Surrogate-model predictions

## Hf0.5Zr0.5O2 in hafnia's polar orthorhombic form, with Hf and Zr in alternate (001) planes, nearest-neighbour pair of Ta substituting for Hf and an extra N atom between lattice sites
surrogate HSE06 results
reaction energy gain for Ta_Hf(+1) + N_i(+2) → Ta_Hf–N_i(+3): -0.21 eV